Estimates, from a fitted model

Columns: ML-estimated elastic stiffness c_11 [GPa]; ML-estimated Young's modulus [gigapascals]; ML-estimated room-temperature thermal conductivity [W/(m K)]; ML-estimated Debye characteristic temperature [K]
Yb0.9Li0.1: 27.9 24.7 1.19 120
intermetallic VFeNi2: 250 233 28.4 473
intermetallic MoNbHf (space group Im-3m): 243 141 28.5 269
LiBrO3: 67 48.0 1.43 322
Au0.2Pd0.8: 226 133 67 249
Mn2Sb0.02P0.98: 200 180 7.4 464
intermetallic InCo: 177 137 25.4 303
RbYF4: 91 58 2.52 306